ML estimates (not calculations)

ML-r²SCAN+U run on La3Cr2NiTeO12 (C2) finished: spacing of the two lowest conduction bands in the spin channel of the CBM = 0.27 eV
ML-r²SCAN+rVV10 run on C13H14CuN4O2Te (P-1) finished: spacing of the two lowest conduction bands in the spin channel of the CBM = 0.48 eV